{"formula": "CuHgTeBr", "sg": "Pmma", "xc": "ML-r²SCAN+rVV10", "12 component of the elastic stiffness tensor in Voigt notation [GPa]": 25}
{"formula": "Hg2P2OF9", "sg": "P-1", "xc": "ML-r²SCAN+rVV10", "12 component of the elastic stiffness tensor in Voigt notation [GPa]": 16}
{"formula": "Sc2Pd9Sb", "sg": "P4/mmm", "xc": "ML-r2SCAN meta-GGA", "12 component of the elastic stiffness tensor in Voigt notation [GPa]": 129}
{"formula": "Sr5NiSn2Pd2Pt4", "sg": "Cm", "xc": "ML-r2SCAN meta-GGA", "12 component of the elastic stiffness tensor in Voigt notation [GPa]": 51}